Calculated results with some random noise added

alpha-Al2O3 (space group R-3c), La on Al's site next to Ti on Al's site by approximate HSE => binding energy (positive if they attract) (La_Al(0) + Ti_Al(-1) + e⁻ → La_Al–Ti_Al(-2)) 0.41 eV
diamond-cubic Si (space group Fd-3m, No. 227), Ti diffusing interstitially, neutral charge state, unpaired electrons: 2 by approximate r²SCAN => migration barrier (in all three dimensions) 2.31 eV
hexagonal GaN, Al-F pair (Al_Ga–F_i) by approximate HSE (remark: Al_Ga–F_i can rearrange into a lower defect; F_i can rearrange into a lower defect) => binding energy (positive if they attract) (Fermi level at the valence band's top) 0.49 eV
monoclinic HfO2 (space group P21/c), Y on Hf's site next to interstitial Cu by approximate HSE => binding energy (positive if they attract) (between neutral defects) 4.92 eV